Surrogate-model predictions

## film of Co2MnGa(110) [Fm-3m] on LaRh(010) [Cmcm]
surrogate r2SCAN+rVV10 results
W_sep: 2.58 J/m²